Surrogate-model predictions

C2/m Ni3Sn4(100) on Pm-3m NbRh3(100) was studied in surrogate r2SCAN+rVV10, where its work of separation equals 3.9 J/m².
PdCoO2(01-12) (R-3m) on a BeTe(110) (F-43m) substrate was studied in surrogate r2SCAN+rVV10 (remark: this method failed a lab check: work of separation), where its work of separation equals 1 J/m².